## non-crystalline Si₀.₇₆La₀.₁₃Ca₀.₁₁O₁.₈₂
ML-r2SCAN with HSE06's shift results
remark: a learned potential made the glass; this method failed a lab check
estimated Tauc band gap: 6.63 eV

## PtAl₂ contact to ZnSe(110)
ML-r2SCAN results
interfacial energy: 0.86 J/m2

## Bi1 Ca3 Pd11 Zn5 in No. 12, neutral Pd vacancy defect (Vac_Pd), under palladium-rich conditions
ML-r2SCAN results
energy of formation: 0.80 eV

## N3 O3 Y1 Zr3 in No. 199
ML-HSE06 results
estimated electronic band gap: 3.30 eV

## Lu2LaSe2 in P4/mbm
ML-r2SCAN results
formation enthalpy: -1.53 eV/atom

## Al1 Mg3 S3 Se1 in No. 6
ML-r2SCAN results
optical dielectric constant calculated with r2SCAN: 4.46

## SiAs₂S₆ homobilayer
ML-r2SCAN+rVV10 results
remark: this method failed a lab check
work of separation W_sep: 0.258 J/m2

## Sc12Zn2Ni3Ir6Rh in Cm
ML-r2SCAN results
estimated electronic band gap: 0.00 eV

## TiSiS4 in P3121, P on S's site
ML-HSE06 results
remark: further charges may be stable
transition level ε(-/0) measured from the VBM: 1.26 eV

## MgGeSeO6 in P42nm
ML-DD-r2SCANH with spin-orbit coupling results
estimated electronic band gap: 3.52 eV

## non-crystalline La₀.₄₅Al₀.₄₃Si₀.₁₂O₁.₅₆
ML-HSE06 results
remark: a learned potential made the glass
estimated electronic gap counting tail states: 5.31 eV

## Ge32 Lu15 Nb1 in No. 8
ML-r2SCAN results
compression modulus: 83 GPa